* La$_{2}$YSbO$_{7}$ (Imma): ML-r²SCAN high-frequency dielectric constant 4.08
* CuGaSiSe$_{4}$ (I-4): ML-HSE high-frequency dielectric constant 6.79
* Cs$_{3}$CaI$_{5}$ (I4/mcm): ML-HSE high-frequency dielectric constant 3.03
* DyThTiVO$_{8}$ (P2/c): ML-HSE high-frequency dielectric constant 4.58
* Cs$_{2}$Sn$_{2}$Te$_{3}$C$_{3}$O$_{6}$ (C2/c): ML-HSE high-frequency dielectric constant 4.32
* CaAl$_{2}$Se$_{4}$ (Cmcm): ML-HSE high-frequency dielectric constant 5.33
* BaFe2CuSiO6 (P4/mmm): ML-PBEsol+U high-frequency dielectric constant 5.16
* TiGeVO$_{6}$ (P4$_{2}$nm): ML-HSE high-frequency dielectric constant 5.71
* ZnGaBO$_{4}$ (R3): ML-r²SCAN high-frequency dielectric constant 3.14
* Sc$_{3}$TaO$_{7}$ (P-1): ML-HSE high-frequency dielectric constant 4.36
* NaZn$_{2}$Cd$_{2}$As$_{3}$ (P-1): ML-r²SCAN high-frequency dielectric constant 13.7
* MgCaO$_{2}$ (I4$_{1}$/amd): ML-r²SCAN high-frequency dielectric constant 3.34
* Dy$_{2}$OSe$_{2}$ (P2$_{1}$/c): ML-HSE high-frequency dielectric constant 6.18
* C$_{12}$H$_{18}$N$_{4}$O$_{6}$ (P2$_{1}$/c): ML-r²SCAN r2SCAN-calculated ε$_{inf}$ 2.77
* Cs$_{5}$Ta$_{2}$Nb$_{3}$O$_{15}$ (P-1): ML-r²SCAN high-frequency dielectric constant 3.52
* Mg$_{3}$Cd$_{2}$S$_{5}$ (F-43m): ML-r2SCAN and HSE06 high-frequency dielectric constant 4.28